Estimates, from a fitted model

For each compound: ML-estimated elastic constant C33 [GPa]; ML-estimated thermal conductivity [W m⁻¹ K⁻¹]; ML-estimated indentation hardness [HV]; ML-estimated formation enthalpy [eV per atom]; ML-estimated Debye temperature θ_D [K]
In0.8Mg0.2, 62, 56, 59, -0.08, 150
C3Rb (space group #140), 42, 4.5, 246, 0.13, 210
Yb0.4Y0.6, 41, 2.7, 47.7, -0.02, 160
B2GeLuNi2, 270, 19, 933, -0.56, 370
NiBrF (space group P4/nmm), 38, 4.4, 199, -1.42, 240
Ce6N7, 240, 9, 1277, -1.77, 380
Rb3NaCr2O8 (space group P-3m1), 58, 1.5, 211, -2.07, 270
La2NaNb3O11, 150, 1.3, 670, -3.18, 420